Task: estimate the ML-r2SCAN+rVV10 result for non-crystalline Se-Ga-Ge (24 at.% Ga and 7 at.% Ge, balance Se) (remark: a learned potential made the glass).
Answer: Young's modulus 23 GPa

Task: estimate the ML-r2SCAN meta-GGA result for PdSn3/BAs(001).
Answer: γ_int 0.6 J/m^2

Q: What does ML-r2SCAN+rVV10 give for Gd2BeBi4 in P-4m2?
A: The shear modulus of elasticity is 32 GPa.

Q: What does ML-r2SCAN meta-GGA give for the (20-1) surface plane of GaTmO3 in C2/m (from the bulk band edges) (remark: 4f levels left out)?
A: The VBM depth below vacuum is 7.3 eV.